Q: What does ML-r2SCAN give for tetragonal Ru10Pd8Co2In11Ca (No. 123)?
A: The ρ_0λ along the best axis is 15 ×10⁻¹⁶ Ω m².

Task: estimate the ML-r2SCAN+U result for Ba3CaMn2FeO10 (I4mm).
Answer: ρ_0λ along the best axis 41 ×10⁻¹⁶ Ω m²

Task: estimate the ML-r2SCAN result for orthorhombic SnZn2V2 (No. 65).
Answer: ρ_0λ along the best axis 18 ×10⁻¹⁶ Ω m²

Task: estimate the ML-r2SCAN result for tetragonal Al3MgY4 (No. 123).
Answer: ρ_0λ along the best axis 24 ×10⁻¹⁶ Ω m²

Q: What does ML-r2SCAN give for BaCoIrB2 (I-4m2)?
A: The ρ_0λ along the best axis is 30 ×10⁻¹⁶ Ω m².

Q: What does ML-r2SCAN give for Ir2ZnIn (P2/m)?
A: The ρ_0λ along the best axis is 10 ×10⁻¹⁶ Ω m².

Q: What does ML-r2SCAN give for rhombohedral Pd23FeSb12Te12 (No. 146)?
A: The ρ_0λ along the best axis is 25 ×10⁻¹⁶ Ω m².

Q: What does ML-r2SCAN give for triclinic BaC4 (No. 2)?
A: The ρ_0λ along the best axis is 16 ×10⁻¹⁶ Ω m².